Machine-learning estimates, not calculations

Compound; System; Method; Migration barrier [eV]
4H-SiC; Ta interstitial migration, q = +3; estimated r²SCAN; 2.2